tetragonal Rh4ZrZn3 (P4/mmm) by ML-r2SCAN => permittivity at 633 nm (ε1) 5.5
rhombohedral RhGdSr2BaO6 (R-3c) by ML-r²SCAN shifted to the HSE06 gap => refractive index at 589 nm (along c) 2.15
orthorhombic Sn2Mg12Cs2GeSe19 (Cmce) by ML-HSE06 => estimated least direct gap 1.90 eV
tetragonal Al4Mo2Mg (I4/mmm) by ML-r2SCAN => interband ε2 (1 eV) 29.0